Task: estimate the ML-r2SCAN+rVV10 with HSE06 band edges result for MoSe2 (0001) with a RbLaS2 (0001) overlayer.
Answer: hole barrier from RbLaS2 into MoSe2 0.8 eV

Task: estimate the ML-r2SCAN+rVV10 with HSE06 band edges result for cubic CuI (110) with a Ba2ZnAs2 (110) overlayer.
Answer: hole barrier from Ba2ZnAs2 into CuI 1.4 eV

Q: What does ML-r2SCAN+rVV10 with HSE06 band edges give for CaSnF6 (11-20) with a Cu2HgGeS4 (103) overlayer?
A: The hole barrier from Cu2HgGeS4 into CaSnF6 is 5.9 eV.

Q: What does ML-r2SCAN+rVV10 with HSE06 band edges give for MgB7 (001) with a hexagonal CdS (11-20) overlayer?
A: The hole barrier from CdS into MgB7 is -0.9 eV.

Task: estimate the ML-r2SCAN+rVV10 with HSE06 band edges result for MgB9N (0001) with a MgF2 (110) overlayer.
Answer: hole barrier from MgF2 into MgB9N -5.8 eV

Q: What does ML-r2SCAN+rVV10 with HSE06 band edges give for Ca3BiN (110) with an AgGaS2 (101) overlayer?
A: The hole barrier from AgGaS2 into Ca3BiN is -2.1 eV.

Task: estimate the ML-r2SCAN+rVV10 with HSE06 band edges result for CuGaSe2 (101) with a CaCN2 (01-12) overlayer.
Answer: hole barrier from CaCN2 into CuGaSe2 -1.3 eV

Task: estimate the ML-r2SCAN+rVV10 with HSE06 band edges result for cubic CdSe (111)A with a Li3As (0001) overlayer.
Answer: hole barrier from Li3As into CdSe 1.2 eV

Q: What does ML-r2SCAN+rVV10 with HSE06 band edges give for BiOCl (001) with a MgO (100) overlayer?
A: The hole barrier from MgO into BiOCl is 2.0 eV.

Q: What does ML-r2SCAN+rVV10 with HSE06 band edges give for Fd-3m Mg2GeO4(110) on F-43m CdSe(110)?
A: The hole barrier from Mg2GeO4 into CdSe is -2.2 eV.

Q: What does ML-r2SCAN+rVV10 with HSE06 band edges give for InSbS3 (001) with a SmSI (0001) overlayer (remark: 4f levels left out)?
A: The hole barrier from SmSI into InSbS3 is -0.2 eV.

Q: What does ML-r2SCAN+rVV10 with HSE06 band edges give for Na3P (0001) with a rhombohedral MoS2 (0001) overlayer, lattice match 3?
A: The hole barrier from MoS2 into Na3P is -0.7 eV.

Q: What does ML-r2SCAN+rVV10 with HSE06 band edges give for PbI2 (0001) [4H polytype] with a KF (100) overlayer?
A: The hole barrier from KF into PbI2 is -1.3 eV.

Task: estimate the ML-r2SCAN+rVV10 with HSE06 band edges result for MgAl2C2 (10-11) with a PbF2 (110) overlayer.
Answer: hole barrier from PbF2 into MgAl2C2 -3.6 eV

Q: What does ML-r2SCAN+rVV10 with HSE06 band edges give for Ta3N5 (110) with a Bi2Te2Se (0001) overlayer?
A: The hole barrier from Bi2Te2Se into Ta3N5 is 0.5 eV.

Task: estimate the ML-r2SCAN+rVV10 with HSE06 band edges result for tetragonal HfO2 (100) with a Cu2ZnSiTe4 (001) overlayer, lattice match 2.
Answer: hole barrier from Cu2ZnSiTe4 into HfO2 3.4 eV